{"formula": "(111) AsBrCl₂Sr₃ surface", "sg": "P4/mmm", "xc": "an ML model of the study of adsorption in HSE06 (starting from r2SCAN+rVV10's structures)", "adsorption energy of H by HSE06 [eV]": 0.5}
{"formula": "(100) SbSc surface", "sg": "Fm-3m", "xc": "an ML model of the study of adsorption in HSE06+D4 (starting from r2SCAN's structures)", "adsorption energy of CO by HSE06+D4 [eV]": -0.7}
{"formula": "(01-13) C₃TiZr₂ surface", "sg": "P-3m1", "xc": "ML-DFT (r2SCAN)", "adsorption energy of O by r2SCAN [eV]": -0.5}
{"formula": "(110) AlCoIn₆ surface", "sg": "Cmmm", "xc": "ML-RPBE", "adsorption energy of N by RPBE [eV]": 0.3}
{"formula": "(021) CaI₂O₆ surface", "sg": "P2₁", "xc": "an ML model of the study of adsorption in HSE06+D4 (starting from r2SCAN+rVV10's structures)", "adsorption energy of CO by HSE06+D4 [eV]": -0.5}
{"formula": "(110) Ag₃Al₂Sb surface", "sg": "Fddd", "xc": "ML-DFT (r2SCAN)", "adsorption energy of CO by r2SCAN [eV]": -0.5}
{"formula": "Zr2In2N", "sg": "P-3m1", "case": "(0001) surface", "xc": "ML-DFT (r2SCAN)", "adsorption energy of CO by r2SCAN [eV]": -0.3}
{"formula": "(111) L12 AuNi₃ surface", "xc": "ML-RPBE", "adsorption energy of CO by RPBE [eV]": -1.5}
{"formula": "(011) Al₂CaTe₄ surface", "sg": "Cccm", "xc": "an ML model of the study of adsorption in HSE06 (starting from r2SCAN's structures)", "adsorption energy of S by HSE06 [eV]": 0.0}
{"formula": "(10-2) Rh₂SbY surface", "sg": "P2₁/m", "xc": "ML-RPBE", "adsorption energy of OH by RPBE [eV]": -0.9}
{"formula": "(10-3) CsCu₂I₄LaO surface", "sg": "P2/m", "xc": "an ML model of the study of adsorption in HSE06+D4 (starting from r2SCAN's structures)", "adsorption energy of OH by HSE06+D4 [eV]": 0.7}
{"formula": "(111) B₂Pt₂Zn surface", "sg": "I4/mmm", "xc": "ML-DFT (r2SCAN)", "adsorption energy of H by r2SCAN [eV]": -0.5}
{"formula": "(010) MnO₄₁Ru₁₄Sr₇ surface", "sg": "Pc", "xc": "an ML model of the study of adsorption in HSE06 (starting from r2SCAN's structures)", "adsorption energy of H by HSE06 [eV]": -1.5}
{"formula": "(010) CoNi₂Te₂ surface", "sg": "Ibam", "xc": "an ML model of the study of adsorption in HSE06+D4 (starting from r2SCAN's structures)", "adsorption energy of H by HSE06+D4 [eV]": 0.2}
{"formula": "(010) Ca₃Ga₃Zn₂ surface", "sg": "Cmcm", "xc": "ML-RPBE", "adsorption energy of N by RPBE [eV]": -0.5}
{"formula": "(001) Bi₄CrRh₃ surface", "sg": "I4/mmm", "xc": "ML-RPBE", "adsorption energy of H by RPBE [eV]": 0.0}
{"formula": "(100) Ca₃GaSb₃ surface", "sg": "Pnma", "xc": "an ML model of the study of adsorption in HSE06 (starting from r2SCAN's structures)", "adsorption energy of H by HSE06 [eV]": 0.6}
{"formula": "(118) Ga₅MnNbV surface", "sg": "I4/mmm", "xc": "ML-DFT (r2SCAN)", "adsorption energy of H by r2SCAN [eV]": -0.4}
{"formula": "(110) NiO₆Sr₂W surface", "sg": "Fm-3m", "xc": "an ML model of the study of adsorption in HSE06 (starting from r2SCAN's structures)", "adsorption energy of O by HSE06 [eV]": 2.0}
{"formula": "(10-1) Mg₂Po₇Zn₅ surface", "sg": "P2₁", "xc": "an ML model of the study of adsorption in HSE06 (starting from r2SCAN's structures)", "adsorption energy of OH by HSE06 [eV]": 0.6}
{"formula": "(001) B₁₆Br₄I₂Ir₁₂Pd₃Pt surface", "sg": "P-1", "xc": "an ML model of the study of adsorption in HSE06+D4 (starting from r2SCAN's structures)", "adsorption energy of S by HSE06+D4 [eV]": 0.0}
{"formula": "(110) IrPZr surface", "sg": "F-43m", "xc": "ML-DFT (r2SCAN)", "adsorption energy of NH3 by r2SCAN [eV]": -1.3}
{"formula": "(101) CuIn₃Mg₃Mn₉Y₈ surface", "sg": "P222", "xc": "ML-DFT (r2SCAN)", "adsorption energy of CO by r2SCAN [eV]": -2.6}
{"formula": "(10-14) Pt₃₃Te₃₁ surface", "sg": "R3m", "xc": "an ML model of the study of adsorption in HSE06+D4 (starting from r2SCAN's structures)", "adsorption energy of C by HSE06+D4 [eV]": 3.6}